Calculated results with some random noise added

[approximate HSE06] orthorhombic HfO2 (hafnia) [Pca21], Ta_Hf–Al_Hf (remark: some electrons of Al_Hf–Ta_Hf(-8) may be the host's own; Al_Hf–Ta_Hf(-8) may not be converged; some electrons of Ta_Hf(-5) may be the host's own; Ta_Hf(-5) may not be converged): binding energy for Al_Hf′ + Ta_Hf′′′′′ + 2 e⁻ ⇌ (Al_Hf-Ta_Hf)′′′′′′′′ (positive = bound) = -0.25 eV
[approximate HSE06] 4H-SiC [P63mc], vacancy of C next to a vacancy of Si (remark: v_Si can rearrange into a lower defect): binding energy for Vac_C^{×} + Vac_Si′′′ ⇌ (Vac_C-Vac_Si)′′′ (positive = bound) = 3.32 eV
[approximate HSE06] wurtzite GaN [P63mc], Be on Ga's site next to In on Ga's site: binding energy for Be_Ga^{×} + In_Ga^{×} ⇌ (Be_Ga-In_Ga)^{×} (positive = bound) = 0.32 eV
[approximate r2SCAN] Al2O3 [R-3c], Ru migration by the interstitial mechanism, corundum, charge +1, unpaired electrons: 1: migration energy for two-dimensional diffusion in the (0 0 1) plane = 2.84 eV